Surrogate-model predictions

germanium, Mg-on-Ge substitution and a single Sn atom replacing Ge on neighbouring sites; ML-HSE06; binding energy (positive if they attract) (between neutral defects) -0.1 eV
wurtzite AlN, Mo on the Al sublattice in the first coordination shell of substitutional W on the Al site; ML-estimated HSE06; reaction energy gain for Mo_Al(-1) + W_Al(-1) → Mo_Al–W_Al(-2) 0.88 eV
diamond cubic Si [Fd-3m], nearest-neighbor pair of a Na_i interstitial and interstitial fluorine; ML-predicted HSE06; binding energy (positive if they attract) (F_i(+1) + Na_i(+1) → F_i–Na_i(+2)) -0.15 eV
alpha-quartz GeO2 [P3121], nearest-neighbor pair of a Be atom at an interstitial site and Ti in place of one Ge atom; ML-HSE06; binding energy of the complex formed via Ti_Ge(0) + Be_i(+2) → Ti_Ge–Be_i(+2) 0.23 eV
ferroelectric orthorhombic HfO2, complex of tantalum substituting for hafnium and tungsten substituting for hafnium; surrogate HSE06; energy gain upon Ta_Hf(+1) + W_Hf(+2) → Ta_Hf–W_Hf(+3) -0.03 eV
alpha-quartz SiO2, Y_Si-K_i complex; ML-HSE06; binding energy (attraction positive) for Y_Si(-1) + K_i(+1) → Y_Si–K_i(0) 1.43 eV
cubic BAs [F-43m], Ga_As-F_i complex; ML-predicted HSE06; binding energy (positive if they attract) (Fermi level at the conduction band's bottom) -0.81 eV
fluorite CeO2, Li on Ce's site next to a vacancy of O; ML-estimated HSE06; binding energy with the Fermi level at mid-gap 1.65 eV
tetragonal SrTiO3, As_Sr-Sc_Ti pair; ML-HSE06; binding energy (positive if they attract) (As_Sr(+3) + Sc_Ti(-1) → As_Sr–Sc_Ti(+2)) 0.25 eV
4H-carborundum [P6$_3$mc, No. 186], C-on-Si antisite adjacent to vanadium at an interstitial site; ML-predicted HSE06; pair binding energy (> 0 is attractive) for $\mathrm{C_{Si}}^{0}$ + $\mathrm{vanadium_{i}}^{-}$ -> ($\mathrm{C_{Si}}$-$\mathrm{vanadium_{i}}$)$^{-}$ 1.8 eV
C [Fd-3m], Al replacing a C atom next to an extra, interstitial O atom; ML-predicted HSE06; reaction energy gain for Al_C(+1) + O_i(0) → Al_C–O_i(+1) 3.23 eV
m-ZrO2, In_Zr-Mn_Zr pair; estimated HSE06; binding energy at E_F = the host's own trapped hole's level 0.1 eV
beta-Si3N4, complex of interstitial O and one Ga atom in place of a host Si atom at nearest-neighbour separation; ML-estimated HSE06; energy released by the reaction Ga_Si(0) + O_i(+1) → Ga_Si–O_i(+1) 0.63 eV
zinc-blende SiGe, first-neighbour pair formed by substitutional B on the Si site and Sc on the Si sublattice, an ordered alloy; ML-estimated HSE06; binding energy (positive if they attract) (Fermi level at the valence band's top) -0.18 eV
α-BeO, interstitial H as a nearest neighbour of Cu at an interstitial site; ML-predicted HSE06; binding energy (positive if they attract) (Cu_i(+2) + H_i(+1) → Cu_i–H_i(+3)) -1.36 eV
wurtzite ZnO, F on the O site paired with a K_i interstitial; ML-HSE06; reaction energy gain for F_O(+1) + K_i(+1) → F_O–K_i(+2) -0.5 eV
α-Al2O3, Cl on O's site next to Ge on Al's site; ML-HSE06; binding energy, neutral complex from neutral partners 3.87 eV
InGaZnO4 [P2/m], Zr on Zn's site next to interstitial Ga, an ordered alloy; surrogate HSE06; binding energy (positive if they attract) (Zr_Zn(+2) + Ga_i(+3) → Zr_Zn–Ga_i(+5)) -1.69 eV
bulk 2H-MoS2, Al_Mo-Se_S pair; surrogate HSE06; binding energy (positive if they attract) (Al_Mo(-1) + Se_S(0) → Al_Mo–Se_S(-1)) 0.05 eV
HfSiO4 [I41/amd], Fe_Si-O_i complex; ML-predicted HSE06; binding energy (positive if they attract) (Fermi level at mid-gap) -0.25 eV
β-Ga2O3, empty Ga lattice site next to an extra Ni atom between lattice sites; surrogate HSE06; neutral-state association energy 6.32 eV
rutile SnO2, C at a Sn site paired with a K interstitial; ML-HSE06; binding energy (positive if they attract) (C_Sn(+1) + K_i(+1) → C_Sn–K_i(+2)) 0.59 eV
wurtzite GaN [P63mc], complex of Cd substituting for Ga and Hf substituting for Ga; ML-estimated HSE06; pair binding energy (Cd_Ga(0) + Hf_Ga(+1) → Cd_Ga–Hf_Ga(+1)) 0.17 eV
tungstenite (WS2) [P63/mmc], Lu atom occupying a W site paired with a Nb atom occupying a W site; estimated HSE06; binding energy for E_F pinned at the valence band's top -0.2 eV